| Compound | Space group | Functional | Result |
|---|---|---|---|
| Ni₃Hf | #59 | ML-r²SCAN+rVV10, quasi-harmonic to first order | mean linear thermal expansion coefficient at 300 K from r2SCAN 9.5 ppm/°C |
| Sn₃Rh | #194 | ML-r²SCAN, quasi-harmonic to first order | mean linear thermal expansion coefficient at 300 K from r2SCAN 14.8 ppm/°C |
| Bi₄Ba₁₀O₃ | #139 | ML-r²SCAN, quasi-harmonic to first order | mean linear thermal expansion coefficient at 300 K from r2SCAN 17.9 ppm/°C |
| perovskite RhGdO₃ | - | ML-r²SCAN, quasi-harmonic to first order | mean linear thermal expansion coefficient at 300 K from r2SCAN 6.6 ppm/°C |
| La₇Ge₃ | #186 | ML-r²SCAN, quasi-harmonic to first order | mean linear thermal expansion coefficient at 300 K from r2SCAN 11.5 ppm/°C |
| HfCu₃Te₄ | #26 | ML-DFT-r2SCAN | direction-averaged coefficient of linear thermal expansion (CLTE) at 300 K 12.5 ppm/°C |
| Sc4Pd9 | P-1 | ML-r²SCAN, quasi-harmonic to first order | mean linear thermal expansion coefficient at 300 K from r2SCAN 12.5 ppm/°C |
| FeKFr₂F₆ | #225 | ML-r²SCAN, quasi-harmonic to first order | mean linear thermal expansion coefficient at 300 K from r2SCAN 27.5 ppm/°C |
| Tl2HgGeSe4 | I-42m | ML-r²SCAN+rVV10, quasi-harmonic to first order | mean linear thermal expansion coefficient at 300 K from r2SCAN 20.6 ppm/°C |
| Sr₁₀As₆O₂₄S | #147 | ML-DFT-r2SCAN | direction-averaged coefficient of linear thermal expansion (CLTE) at 300 K 12.4 ppm/°C |
| PtSrSe₂O₈ | #164 | ML-DFT-r2SCAN | direction-averaged coefficient of linear thermal expansion (CLTE) at 300 K 11.1 ppm/°C |
| Co₃CaGe₄O₁₂ | #204 | ML-r²SCAN, quasi-harmonic to first order | mean linear thermal expansion coefficient at 300 K from r2SCAN 8.1 ppm/°C |
| Lu₂S₃ | #206 | ML-DFT-r2SCAN | direction-averaged coefficient of linear thermal expansion (CLTE) at 300 K 7.5 ppm/°C |
| In₃AuAg₂O₆ | #12 | ML-DFT-r2SCAN | direction-averaged coefficient of linear thermal expansion (CLTE) at 300 K 5.8 ppm/°C |
| Cu₂SiS₃ | #205 | ML-DFT-r2SCAN | direction-averaged coefficient of linear thermal expansion (CLTE) at 300 K 12.4 ppm/°C |
| Co₃Cr₃B₈ | #25 | ML-DFT-r2SCAN | direction-averaged coefficient of linear thermal expansion (CLTE) at 300 K 7.1 ppm/°C |